These calculated values have been blurred a little, so none is exact

crystal	space group	system	functional	remark	result
monoclinic HfO2	-	complex of In in place of one Hf atom and interstitial Cu	approximate HSE06	-	transition level above valence band (+2/+1) 0.85 eV
α-Al2O3	R-3c	C on Al's site next to Ga on Al's site	approximate HSE06	C_Al–Ga_Al(-1) has rearranged away from the named sites	ε(+1/-1) − E_V 4.59 eV